TaY/a-Al2O3 gate stack, interfacial oxygen 7 nm⁻²
functional: ML-r²SCAN
remark: a learned potential made the glass; this method failed a lab check
EWF: 3.1 eV

largely disordered W3Zr/a-ZrO2 gate stack, interfacial oxygen 7 nm⁻²
functional: ML-r²SCAN
remark: a learned potential made the glass; this method failed a lab check
EWF: 3.9 eV

crystalline TaZrC2 on amorphous SiO2
functional: ML-r²SCAN
remark: a learned potential made the glass; this method failed a lab check
EWF: 3.8 eV

Ti3La on amorphous SiO2
functional: ML-r²SCAN
remark: a learned potential made the glass; this method failed a lab check
EWF: 3.2 eV

largely disordered PtTi on amorphous HfO2 with 7 O/nm² between them
functional: ML-r²SCAN
remark: a learned potential made the glass; this method failed a lab check
EWF: 4.3 eV

AlCu on amorphous HfO2
functional: ML-r²SCAN
remark: a learned potential made the glass; this method failed a lab check
EWF: 3.6 eV

IrSb/a-ZrO2 gate stack
functional: ML-r²SCAN
remark: a learned potential made the glass; this method failed a lab check
EWF: 4.7 eV

crystalline VWN2/a-HfO2 gate stack
functional: ML-r²SCAN
remark: a learned potential made the glass; this method failed a lab check
EWF: 3.9 eV